Estimated by a model fitted to DFT

Compound; Theory; Remark; Result
CaSe(100) with an YMg(100) overlayer; estimated r²SCAN+rVV10; this method failed a lab check: work of separation; interface separation energy 0.8 J m-2
Rh2P(111) with a Ni3Si(100) overlayer; estimated r²SCAN+rVV10; -; interface separation energy 3.6 J m-2
I4/mcm Ta2Ni(110) on Fm-3m Au(110); estimated r²SCAN+rVV10; -; interface separation energy 4.3 J m-2
Zr5Al3C(10-10) with a ScPt3(110) overlayer; estimated r²SCAN+rVV10; -; interface separation energy 4.8 J m-2
ZrMo2O8(20-1) with a Sb(0001) overlayer; estimated r²SCAN+rVV10; this method failed a lab check: work of separation; interface separation energy 0.5 J m-2
TiB(001) with a Hf(10-11) overlayer; estimated r²SCAN+rVV10; -; interface separation energy 5.4 J m-2
Ru(10-11) with a hexagonal NbN(10-10) overlayer; estimated r²SCAN+rVV10; -; interface separation energy 3.1 J m-2
PbI2(0001) [4H polytype] with a Co2FeSi(111) overlayer; estimated r²SCAN+rVV10; this method failed a lab check: work of separation; interface separation energy 0.9 J m-2
P21/m ZrTe3(001) on P-3m1 HfS2(0001); estimated r²SCAN+rVV10; this method failed a lab check: work of separation; interface separation energy 0.3 J m-2
Hf2Si(001) with a CuAu(101) overlayer; estimated r²SCAN+rVV10; -; interface separation energy 3.7 J m-2
LaInO3(100) with a NaInSe2(10-14) overlayer; estimated r²SCAN+rVV10; -; interface separation energy 0.8 J m-2
BaSiF6(11-20) with an Ag3Sn(001) overlayer; estimated r²SCAN+rVV10; this method failed a lab check: work of separation; interface separation energy 0.3 J m-2
Na(110)/V-terminated SrVO3(001) (cubic perovskite type) interface; estimated r²SCAN+rVV10; this method has passed no lab check, and failed one on pairs that react; work of interfacial separation per unit area 1.5 J m-2
Zr3AlN(010) with a FePt(001) overlayer; estimated r²SCAN+rVV10; -; interface separation energy 4.6 J m-2
TbZn(110) with a PtTe2(0001) overlayer; estimated r²SCAN+rVV10; -; interface separation energy 1.6 J m-2
Rh(111)/TiSi-terminated Ti5Si3(10−11) (Mn5Si3 type) interface; estimated r²SCAN+rVV10; this method has passed no lab check, and failed one on pairs that react; work of interfacial separation per unit area 5.1 J m-2